Estimates, from a fitted model

For each compound: ML-estimated highest optical phonon frequency [wavenumbers]; ML-estimated thermal conductivity [W/(m K)]; ML-estimated formation enthalpy [eV/at.]; ML-estimated volume per atom [Å³]
SiH4 [C2/c] = 2411 6.8 0.04 13.43
SiWO4 = 1004 9 -2.48 10.67
Mn2CdO5 = 672 3.9 -1.78 11.05
Mg0.94Zn0.06WO4 = 923 3.8 -2.59 10.95
YbAl4Ga3O12 [R32] = 827 5.6 -3.06 9.53
Y2Br3N = 436 2.2 -2.15 25.7
W3C4Br6O10 [Cmce] = 1659 2.9 -1.14 20.3
CrLiSe2 = 311 1.7 -1.02 18.20